Machine-learning estimates, not calculations

formula; theory; remark; work of separation [J/m²]
Pb(111) on Mo2B(101) (CuAl2 structure); estimated r2SCAN+rVV10; this method has passed no lab check, and failed one on pairs that react; 2.31
film of tetragonal VNi3 (001) on monoclinic ZnAs2 (100); estimated r2SCAN+rVV10; this method failed a lab check: work of separation; 2.07